formula  functional  remark  work of separation [J/m²]
LaAlO3(11−20) with a Pt(001) overlayer  ML-r2SCAN+rVV10  this method failed a lab check  1.5
BeO(10−10) with an Ir(111) overlayer  ML-r2SCAN+rVV10  this method failed a lab check  0.8
B-terminated ZrB2(0001) with a Ru(0001) overlayer  ML-r2SCAN+rVV10  this method failed a lab check  5.7
B-terminated ZrB2(0001) with an Ir(111) overlayer  ML-r2SCAN+rVV10  this method failed a lab check  5.0
Fe(110) on TiC(001) (rock salt structure)  ML-r2SCAN+rVV10  this method failed a lab check  3.5
Ti-terminated Ti5Si3(0001) with a Re(0001) overlayer  ML-r2SCAN+rVV10  this method failed a lab check  4.1
TiAl(101) on WSi2(001) (molybdenum disilicide structure)  ML-r2SCAN+rVV10  this method failed a lab check  3.7
β-gallia-structured Ga2O3(010) with a Rh(111) overlayer  ML-r2SCAN+rVV10  this method failed a lab check  2.1
ZrC(110) with an Au(001) overlayer  ML-r2SCAN+rVV10  this method failed a lab check  3.0
PtSi(210) with an Ag(001) overlayer  ML-r2SCAN+rVV10  this method failed a lab check  2.1
WB(110) with a Ru(0001) overlayer  ML-r2SCAN+rVV10  this method failed a lab check  4.7
Ti-terminated Ti2AlC(0001) with a Mo(110) overlayer  ML-r2SCAN+rVV10  this method failed a lab check  5.2
Ni(111) on WB(110) (α-MoB structure)  ML-r2SCAN+rVV10  this method failed a lab check  4.3
C49-structured TiSi2(001) with a Ni(111) overlayer  ML-r2SCAN+rVV10  this method failed a lab check  4.3
MoB(110) with a Bi(0001) overlayer  ML-r2SCAN+rVV10  this method failed a lab check  1.2
Re(0001) on PbWO4(001) (scheelite structure)  ML-r2SCAN+rVV10  this method failed a lab check  1.1
Ta2Si(101) with an Al(111) overlayer  ML-r2SCAN+rVV10  this method failed a lab check  3.3
La(111) on Mo2N(101) (anti-anatase structure)  ML-r2SCAN+rVV10  this method failed a lab check  3.2
CaWO4(001) with a Pd(111) overlayer  ML-r2SCAN+rVV10  this method failed a lab check  0.7
Pd2Si(10−11) with a Ti(0001) overlayer  ML-r2SCAN+rVV10  this method failed a lab check  4.0
WO2(111) with a K(110) overlayer  ML-r2SCAN+rVV10  this method failed a lab check  1.1
Ti2N(101) with a Na(110) overlayer  ML-r2SCAN+rVV10  this method failed a lab check  1.1
W(110) on TaN(001) (rock salt structure)  ML-r2SCAN+rVV10  this method failed a lab check  4.0
W5Si3(101) with a Sn(100) overlayer  ML-r2SCAN+rVV10  this method failed a lab check  2.2
NbC(110) with a Ba(110) overlayer  ML-r2SCAN+rVV10  this method failed a lab check  2.5
LiGaO2(010) with a Pt(111) overlayer  ML-r2SCAN+rVV10  this method failed a lab check  1.5
baddeleyite-structured ZrO2(111) with a Zr(0001) overlayer  ML-r2SCAN+rVV10  this method failed a lab check  2.3
N-terminated ε-TaN-structured TaN(11−21) with a Nb(110) overlayer  ML-r2SCAN+rVV10  this method failed a lab check  4.0
TiSi-terminated Ti5Si3(10−11) with an Al3Sc(111) overlayer  ML-r2SCAN+rVV10  this method failed a lab check  2.7
Ta-terminated ε-TaN-structured TaN(0001) with a CuAu(101) overlayer  ML-r2SCAN+rVV10  this method failed a lab check  4.5
MoSi-terminated Mo3Si(001) with a Co(0001) overlayer  ML-r2SCAN+rVV10  this method failed a lab check  4.1
Ba(110) on Ta2O5(111) (B-type pentoxide structure)  ML-r2SCAN+rVV10  this method failed a lab check  1.7